Within ML-r2SCAN, Al6 Mg3 Ni2 O24 Sn5 (space group P63/m, no. 176) is found to have a bulk elastic modulus of 175 GPa. Within ML-r2SCAN, N1 Si1 V2 (space group P63/mmc, no. 194) is found to have a bulk elastic modulus of 204 GPa. Ba1 Ni1 O5 Pd1 Sr1 (space group P2/c, no. 13) was studied in ML-r2SCAN+U, where its bulk elastic modulus equals 109 GPa. Within ML-r2SCAN, Cr1 Mo1 (space group Pmma, no. 51) is found to have a bulk elastic modulus of 197 GPa. Within ML-r2SCAN+rVV10, Hg2 O1 Te1 (space group P2/m, no. 10) is found to have a bulk elastic modulus of 35.7 GPa. Within ML-r2SCAN, Er3 Nd1 S6 (space group P21/m, no. 11) is found to have a bulk elastic modulus of 81 GPa. Al2 Ca1 O7 Sm2 (space group I4/mmm, no. 139) was studied in ML-r2SCAN, where its bulk elastic modulus equals 193 GPa. Within ML-r2SCAN, Pd11Rh (space group Immm) is found to have a bulk elastic modulus of 188 GPa.